Predictions of a model fitted to DFT for known or invented materials (not simulated directly)

[ML-r2SCAN meta-GGA] Cs4FeGa3S8 (No. 1), (011) surface: specific surface energy = 0.2 J/m2
[ML-r2SCAN+rVV10] CrSI (No. 88), (310) surface: specific surface energy = 0.5 J/m2